Formula & Functional & Remark & Zero-frequency dielectric constant \\
\hline
a-In15Hf6Te79 & ML-r²SCAN & a learned potential made the glass & 31.2 \\
a-Ga50Mo41N9 (mass density 2.800 g cm⁻³) & ML-r²SCAN & a learned potential made the glass & 18.0 \\
a-(SnO2)0.697(Ga2O3)0.124(ZnO)0.18 & ML-r²SCAN & a learned potential made the glass & 14.1 \\
a-Hf0.64In0.21Al0.15O0.746N0.716 & ML-r²SCAN & a learned potential made the glass & 21.8 \\
amorphous C42Si36B15N7 at 2.866 g/cm³ & ML-r²SCAN & a learned potential made the glass & 12.6 \\
a-La8As12Se60S20 & ML-r²SCAN & a learned potential made the glass & 11.0 \\
a-Ge4As12Sb28Se56 & ML-r²SCAN & a learned potential made the glass & 20.4 \\
a-Ti30W12Si27Se31 & ML-r²SCAN & a learned potential made the glass & 17.0 \\
a-(SiO2)0.91(GeO2)0.05(ZrO2)0.04 & ML-r²SCAN & a learned potential made the glass & 4.08 \\
amorphous Mo43Si41La16 oxynitride with 28% N & ML-r²SCAN & a learned potential made the glass & 14.0 \\
a-(Ta2O5)0.471(BaO)0.294(GeO2)0.118(TiO2)0.118 & ML-r²SCAN & a learned potential made the glass & 16.9 \\
a-(Al2O3)0.786(MgO)0.214 & ML-r²SCAN & a learned potential made the glass & 8.6 \\
amorphous Al55B27Si18 oxide & ML-r²SCAN & a learned potential made the glass & 6.04 \\
amorphous Sn49Si35Ni16 oxide & ML-r²SCAN & a learned potential made the glass & 9.8 \\
a-(HfO2)0.81(TiO2)0.09(GeO2)0.1 & ML-r²SCAN & a learned potential made the glass & 18.4 \\
a-(SrO)0.529(ZnO)0.322(Al2O3)0.149 & ML-r²SCAN & a learned potential made the glass & 11.8 \\
amorphous Zr88Si12 oxynitride with 41% N & ML-r²SCAN & a learned potential made the glass & 26.1 \\
a-(ZnO)0.489(TiO2)0.375(Al2O3)0.136 & ML-r²SCAN & a learned potential made the glass & 16.5 \\
a-(In2O3)0.653(MgO)0.305(Al2O3)0.042 & ML-r²SCAN & a learned potential made the glass & 14.8 \\
a-Si0.76Al0.24O0.513N0.912 & ML-r²SCAN & a learned potential made the glass & 7.9 \\
a-(Ta2O5)0.379(PbO)0.331(TiO2)0.29 & ML-r²SCAN & a learned potential made the glass & 22.2 \\
amorphous Hf67Sc33 oxynitride with 79% N & ML-r²SCAN & a learned potential made the glass & 25.6 \\
a-(Ta2O5)0.67(Y2O3)0.33 & ML-r²SCAN & a learned potential made the glass & 18.8 \\
amorphous Si60Y15Ti14Al11 oxide & ML-r²SCAN & a learned potential made the glass & 7.44 \\